Estimated by a model fitted to DFT

With surrogate r²SCAN+rVV10, we obtain for a cubic PdCu$_3$(100)/delafossite PtCoO$_2$(0001) junction a work of separation (WoS) of 4.87 J/m2.

Calculations on a monoclinic TiO(001)/tetragonal Nb$_3$Si$_2$(111) junction with surrogate r²SCAN+rVV10 yield a work of separation (WoS) of 2.96 J/m2.

With surrogate r²SCAN+rVV10, we obtain for the Rh(111)/B-terminated ReB$_2$(0001) (rhenium diboride structure) interface (remark: this method has passed no lab check, and failed one on pairs that react) an interfacial cleavage energy of 4.05 J/m2.

Calculations on a tetragonal Nb$_3$Si$_2$(110)/cubic V$_3$Sb(110) junction with surrogate r²SCAN+rVV10 yield a work of separation (WoS) of 5.66 J/m2.

With surrogate r²SCAN+rVV10, we obtain for an α-Ta(100)/L12 VRh$_3$(111) junction a work of separation (WoS) of 5 J/m2.

With surrogate r²SCAN+rVV10, we obtain for a hexagonal Ti$_3$Se$_4$(10-10)/cubic Nb$_3$Pt(111) junction a work of separation (WoS) of 2.35 J/m2.

Calculations on an orthorhombic Ti$_6$Ge$_5$(010)/cubic AlAs(100) junction with surrogate r²SCAN+rVV10 (remark: this method failed a lab check: work of separation) yield a work of separation (WoS) of 1.77 J/m2.

Calculations on a monoclinic Pt$_3$Si(10-1)/tetragonal ZnGeP$_2$(110) junction with surrogate r²SCAN+rVV10 (remark: this method failed a lab check: work of separation) yield a work of separation (WoS) of 2.07 J/m2.

Calculations on P42/mnm RuO2(101) on Fd-3m SrPd2(100) with surrogate r²SCAN+rVV10 yield a work of separation (WoS) of 1.95 J/m2.

With surrogate r²SCAN+rVV10, we obtain for an orthorhombic YSi(010)/tetragonal Ga$_2$AsP(100) [zincblende (110)] junction (remark: this method failed a lab check: work of separation) a work of separation (WoS) of 1.57 J/m2.

Calculations on P42/mnm MgH2(110) on Fm-3m Rb2PtCl6(100) with surrogate r²SCAN+rVV10 yield a work of separation (WoS) of 0.17 J/m2.

With surrogate r²SCAN+rVV10, we obtain for an orthorhombic Pd$_3$B(110)/bcc V(110) junction a work of separation (WoS) of 4.44 J/m2.